ML-r²SCAN gives ScRhCuGa (F-43m) a density of states at the Fermi level of 0.536 per eV per atom.
ML-r²SCAN gives HfPdAs (P-62m) a density of states at the Fermi level of 0.511 per eV per atom.